# Machine-learning estimates for possibly hypothetical materials (not simulated directly)

Compound  Space group  System  Theory  Remark  Result
amorphous Si14Te10As6S70  -  -  ML-r2SCAN  a learned potential made the glass  low-frequency dielectric constant 7.19
ScNi3Pt7O12  I4_1/amd  -  ML-r2SCAN+U  -  formation energy from the elements -1.05 eV per atom
amorphous Zr37Ag17Se46  -  -  ML-r2SCAN+rVV10  a learned potential made the glass  ΔEf -0.87 eV per atom
amorphous Al57Si22Y21 oxide  -  -  an ML model of a learned potential  -  density ρ 3.30 g/cc
Ga3Ni42Ag2Pd4W5  P4mm  -  ML-r2SCAN  -  formation energy from the elements -0.05 eV per atom
Li2BeSi2O6  Fdd2  -  ML-HSE06  -  predicted electronic band gap 7.51 eV
Cs2Sc2Zn2Te3Se3  Cmcm  -  ML-HSE06  -  predicted electronic band gap 1.74 eV
NaAu3Hf2O6  C2/m  vacant Hf site  an ML model of the study of a defect (r2SCAN, against HSE06's band edges)  further charges may be stable  ΔEf of the defect at midgap under optimal growth conditions for its formation 1.88 eV
Cd0.3125Hg0.6875S/In0.4375Al0.375Ga0.1875As0.75Sb0.25 interface, strained to In0.75Ga0.25As0.9375Sb0.0625 (001)  -  -  ML-HSE06 + SOC  this method failed a lab check  conduction band offset ΔEc (positive if lower in Hg0.6875Cd0.3125S) 0.90 eV
SmYSi2  Pmn2_1  -  ML-PBEsol  -  shear modulus μ 63 GPa
NaSbO3/PbSnO3 interface, strained to Ba0.5Sr0.5Zr0.75Sn0.25O3 (001)  -  -  an ML model of a dielectric-dependent hybrid + SOC  this method failed a lab check  conduction band offset ΔEc (positive if lower in NaSbO3) 1.43 eV
inverse spinel NiGa2O4  Imma  -  ML-r2SCAN+U, with HSE06's ε∞  -  static dielectric constant ε0 9.8
CaMg2N2 (10-11)/RuS2 (100) heterointerface  -  -  ML-r2SCAN+rVV10 with HSE06 band edges  -  valence band offset ΔEv (positive if lower in RuS2) 1.10 eV
Cd4Al6Te13  I-43m  -  ML-r2SCAN+rVV10  -  formation energy from the elements -0.52 eV per atom
monolayer arsenene/NiAl (110) interface  -  -  ML-r2SCAN+rVV10 with HSE06 band edges  this method failed a lab check  electron Schottky barrier 0.66 eV
Rb2WO4  Fd-3m  -  ML-r2SCAN+rVV10  -  shear modulus μ 13.8 GPa